Estimates, from a fitted model

For each compound: ML-estimated indentation hardness [GPa]; ML-estimated thermal conductivity [W/(cm K)]; ML-estimated bulk modulus K [GPa]; ML-estimated Debye characteristic temperature [K]; ML-estimated enthalpy of formation [eV/at.]
N7O15Sm3 = 2.22 0.0184 49.2 300 -1.28
Er2AlP2 = 5.9 0.130 89 335 -1.36
Mn4CoPtC4O10 = 4.09 0.0320 98 387 -1.51
Ge2Ni7 (Cmmm, No. 65) = 3.74 0.208 191 424 -0.25
Y3In2 = 2.35 0.0183 58 217 -0.55
Mg17Ga12 = 3.51 0.302 52 317 -0.17
InSmZn = 3.30 0.152 64 274 -0.53
CsZnCl3 = 0.76 0.0061 13.7 152 -1.88